Surrogate-model predictions

- orthorhombic FeAl6 (111)/hexagonal Mg (0001): surrogate r2SCAN+rVV10 work of separation per unit area 1.5 J/m^2
- hexagonal Cr2AlC (0001)/tetragonal ZrO2 (100): surrogate r2SCAN+rVV10 (remark: this method failed a lab check: work of separation) work of separation per unit area 1.91 J/m^2
- hexagonal Ti2GaC (0001)/tetragonal CaHCl (001): surrogate r2SCAN+rVV10 (remark: this method failed a lab check: work of separation) work of separation per unit area 0.84 J/m^2
- hexagonal Pm (0001)/fcc Pd (111): surrogate r2SCAN+rVV10 work of separation per unit area 4.36 J/m^2
- Pnma NiSi(011) on Pm-3m TmAu(110): surrogate r2SCAN+rVV10 work of separation per unit area 2.86 J/m^2
- rhombohedral In6WO12 (0001)/cubic Na2S (111): surrogate r2SCAN+rVV10 work of separation per unit area 0.56 J/m^2
- fcc Pb (100)/tetragonal Y2BiO2 (103): surrogate r2SCAN+rVV10 work of separation per unit area 0.7 J/m^2
- orthorhombic Cr3C2 (001)/rhombohedral NaInS2 (10-14): surrogate r2SCAN+rVV10 (remark: this method failed a lab check: work of separation) work of separation per unit area 2.16 J/m^2
- B-type pentoxide-type Nb2O5 (111) with a Re (0001) overlayer: surrogate r2SCAN+rVV10 (remark: this method failed a lab check: a work of adhesion's change between two substrates) interface separation energy 1.61 J/m^2
- orthorhombic Nb5B6 (010)/hexagonal Ti (10-10): surrogate r2SCAN+rVV10 work of separation per unit area 4.65 J/m^2
- B-terminated CuAl2-type W2B (001) with a Li (110) overlayer: surrogate r2SCAN+rVV10 (remark: this method has passed no lab check, and failed one on pairs that react) interface separation energy 2.49 J/m^2
- tetragonal Sn (101)/cubic VH2 (111): surrogate r2SCAN+rVV10 work of separation per unit area 1.15 J/m^2
- hexagonal MoN (10-10)/cubic Rb2S (110): surrogate r2SCAN+rVV10 (remark: this method failed a lab check: work of separation) work of separation per unit area 0.85 J/m^2
- AlB2-type YSi2 (10-10)/monoclinic Sr2Ru3O10 (10-1): surrogate r2SCAN+rVV10 work of separation per unit area 4.2 J/m^2
- orthorhombic Sr3Sn2O7 (100)/cubic NaCl (110): surrogate r2SCAN+rVV10 work of separation per unit area 0.52 J/m^2
- P63/mmc PtSn(10-10) on Pm-3m ScPt3(110): surrogate r2SCAN+rVV10 work of separation per unit area 3.35 J/m^2
- Fd-3m LuRh2(111) on P-3m1 La2O3(0001): surrogate r2SCAN+rVV10 (remark: this method failed a lab check: work of separation) work of separation per unit area 1.49 J/m^2
- fcc Pt (110)/hexagonal LaGa2 (10-11): surrogate r2SCAN+rVV10 work of separation per unit area 4.32 J/m^2
- Fd-3m TiW(111) [bcc (111)] on Immm Na2PtO2(001): surrogate r2SCAN+rVV10 (remark: this method failed a lab check: work of separation) work of separation per unit area 1.71 J/m^2
- Fm-3m Rh2P(111) on Cmcm VB(010): surrogate r2SCAN+rVV10 work of separation per unit area 4.01 J/m^2
- Cmcm YSi(010) on P-3m1 SrMg2As2(0001): surrogate r2SCAN+rVV10 (remark: this method failed a lab check: work of separation) work of separation per unit area 1.41 J/m^2
- fcc Rh (111)/hexagonal ZnS (0001)A [4H polytype]: surrogate r2SCAN+rVV10 (remark: this method failed a lab check: work of separation) work of separation per unit area 1.84 J/m^2
- Cmcm V2B3(111) on Cmcm LaRh(010): surrogate r2SCAN+rVV10 work of separation per unit area 2.38 J/m^2
- cubic TaC (100)/cubic Ba2MgWO6 (110): surrogate r2SCAN+rVV10 (remark: this method failed a lab check: work of separation) work of separation per unit area 1.01 J/m^2